Estimated by a model fitted to DFT

## Nb2B3(010) on TaNi2(110)
ML-r²SCAN+rVV10 results
W_sep: 4.4 J m-2

## Zr(10-10) on Zn2PN3(100)
ML-r²SCAN+rVV10 results
remark: this method failed a lab check: work of separation
W_sep: 2.9 J m-2

## Pd(111) on TaNi2(110)
ML-r²SCAN+rVV10 results
W_sep: 4.9 J m-2

## DyH2(111) on LiO(0001)
ML-r²SCAN+rVV10 results
remark: this method failed a lab check: work of separation
W_sep: 5.4 J m-2